Estimates, from a fitted model

Columns: ML-estimated lattice constant c [Å]; ML-estimated coefficient of thermal expansion [10⁻⁶/K]; ML-estimated bulk modulus B [GPa]
Cs2BaV4O12 [P4/nbm] | 7.22 11.4 37
trigonal Au0.2Pd0.8Te2 [P-3m1] | 6.89 14.0 62
rhombohedral BaMoF6 [R-3] | 8.43 18.2 39
tetragonal CaEuAlO4 [I4/mmm] | 10.25 8.7 150
tetragonal Nd2NbPt12 [P4/nbm] | 6.25 8.7 200
tetragonal Ho7Mg0.99S0.01Fe4C12 [P4/m] | 4.363 8.3 150
rhombohedral SrS2Se2O2 [R3c] | 9.15 20.1 27
rhombohedral Cd0.29Mg0.71GeO3 [R-3c] | 13.77 7.5 160
rhombohedral Er2Zn2S5 [R3m] | 32.80 9.8 68
tetragonal Cd2SnGe0.3Si0.7As4 [I-4] | 12.03 5.8 66
hexagonal BaFe2N9 [P6/mmm] | 7.47 17.8 42
CrW2N2 [P4/m] | 4.779 7.0 350
rhombohedral Na0.63Rb0.37TaO3 [R3c] | 10.71 8.6 170
tetragonal Na2MgH4 [I4/mmm] | 11.92 31.6 30
tetragonal NaTl2As2 [I4/mmm] | 17.66 25.1 31
Y2NiAu4Ge2 [I4/mmm] | 7.64 14.6 120
hexagonal Ce3Mg0.47Hg0.03SiS7 [P6_3] | 6.39 11.1 65
trigonal SrYbCo4O7 [P31c] | 7.76 9.0 110
rhombohedral CsBa2Zn2F9 [R-3m] | 15.53 19.8 43
tetragonal CrAlSn2 [P4/mmm] | 8.07 14.8 78
Sc(PIr)2 [P3221] | 6.14 8.7 190
tetragonal BaAu2F12 [P-4m2] | 8.10 25.7 17
trigonal Sr2PtRu2 [P-3m1] | 6.88 12.2 80
tetragonal FeH10C6Br [P4_1] | 7.42 27.8 13